These calculated values have been blurred a little, so none is exact.

Approximate r2SCAN meta-GGA puts the E(impurity at interface) − E(impurity in bulk Si) for the bromine interstitial defect at the interface formed by Si$_{0.75}$Ge$_{0.25}$ on the (001) face of silicon (at a coverage of 1.69 × 10¹⁴ atoms cm⁻²) (remark: the alloy is an ordered stand-in) at about -0.17 eV.
For reference, the approximate HSE06 hybrid DFT pair binding energy (positive = bound) for Va$_\text{Al}^{-3}$ + Va$_\text{O}^{+2}$ ⇌ (Va$_\text{Al}$–Va$_\text{O}$)$^{-1}$ for a nearest-neighbor Va$_\text{Al}$–Va$_\text{O}$ pair in sapphire (aluminium oxide) (remark: v_Al can rearrange into a lower defect) is 3.66 eV.
Approximate r2SCAN meta-GGA | migration of the Re$_\text{Cu}$–Va$_\text{Cu}$ pair in Cu (copper) (No. 225, fcc) (remark: The lowest form has the vacancy as far from the guest as the definition allows, so they may repel, and be kept together only by the definition) | vacancy–solute binding energy (positive values indicate attraction) | about 0.02 eV
The approximate r2SCAN+rVV10 with HSE06 band edges functional places the conduction-band edge of the film above that of the substrate for a film of ZrGeTe$_4$ (010) on SrTa$_4$O$_{11}$ (11$\bar{2}$0) at -1.22 eV.
Here the pair binding energy (positive = bound) for Al$_\text{Hf}^{-1}$ + H$_\text{i}^{-1}$ ⇌ (Al$_\text{Hf}$–H$_\text{i}$)$^{-2}$ for a nearest-neighbor Al$_\text{Hf}$–H$_\text{i}$ pair in polar orthorhombic hafnium dioxide (No. 29) is given by approximate r2SCAN meta-GGA as about -0.3 eV.
Density functional theory with approximate r2SCAN meta-GGA puts the free energy change per solute atom on segregation from the bulk to grain boundaries for Mg-doped W at 900 K at about -0.78 eV.
Going by approximate r2SCAN (Ansatz, relaxing), the E$_{seg}$ per defect for a Σ = 11 (332) CSL boundary in copper with O inserted in void 2 and S in place of the tightly packed Cu atom should be about -0.47 eV.
The predicted energy for Si-site substitution in the second atomic layer of Si with respect to the main interfacial site for S in place of Ge or Si at the interface of Si0.75Ge0.25 on Si(110) (1.19×10¹⁴ per cm²) (remark: the alloy is an ordered stand-in), using approximate r2SCAN meta-GGA, is 0.06 eV.
Approximate r2SCAN meta-GGA predicts the pair binding energy (positive = bound) for Be$_\text{B}^{0}$ + C$_\text{N}^{+1}$ ⇌ (Be$_\text{B}$–C$_\text{N}$)$^{+1}$ for a nearest-neighbor Be$_\text{B}$–C$_\text{N}$ pair in hexagonal boron nitride to be about 0.43 eV.
At the approximate r2SCAN+rVV10 with HSE06 band edges level, the conduction-band edge of the film above that of the substrate for a film of As$_2$Te$_3$ (100) on GaF$_3$ (0001) is about -1.57 eV.
The approximate r2SCAN meta-GGA data give the barrier to long-range migration in three dimensions for interstitial hafnium (Hf$_\text{i}$) diffusion in Y$_3$Al$_5$O$_{12}$ (yttrium aluminum garnet) (No. 230, garnet, +2 charge state) as about 2.85 eV.
Next is Hf in Ru at 550 K, where approximate r2SCAN meta-GGA puts the free energy change per solute atom on segregation from the bulk to grain boundaries at about -0.70 eV.
If you need the valence-band edge of the first layer above that of the second layer for the β-Al$_{0.25}$Ga$_{1.75}$O$_3$/β-Al$_{0.5}$In$_{0.25}$Ga$_{1.25}$O$_3$ heterojunction on β-Al$_{0.5}$In$_{0.25}$Ga$_{1.25}$O$_3$(010) (remark: this method failed a lab check: barrier for holes), approximate dielectric-dependent hybrid with spin–orbit coupling gives about 0.11 eV.
Approximate HSE06 hybrid DFT puts the pair binding energy (positive = bound) for N$_\text{O}^{+1}$ + Va$_\text{O}^{+2}$ ⇌ (N$_\text{O}$–Va$_\text{O}$)$^{+3}$ for a nearest-neighbor N$_\text{O}$–Va$_\text{O}$ pair in zircon-type hafnium orthosilicate at 0.00 eV.
The lowest energy found relative to the nearest-neighbour configuration for defects 4.37 Å apart in charge state 0 that approximate r2SCAN meta-GGA assigns to a nearest-neighbor Si$_\text{Al}$–Zn$_\text{Al}$ pair in wurtzite aluminium nitride (No. 186) is about 0.46 eV.
This section concerns a nearest-neighbor C$_\text{O}$–Sc$_\text{Hf}$ pair in HfZrO$_4$ (hafnium zirconate) (No. 7, ordered alloy), whose lowest energy found relative to the nearest-neighbour configuration for defects 4.24 Å apart in charge state -3 in approximate r2SCAN meta-GGA is about -0.42 eV.
When migration of the Re$_\text{Al}$–Va$_\text{Al}$ pair in Al (aluminium) (No. 225, fcc) (remark: The lowest form has the vacancy as far from the guest as the definition allows, so they may repel, and be kept together only by the definition) is treated with approximate r2SCAN meta-GGA, the Arrhenius activation energy for diffusion is about 3.3 eV.
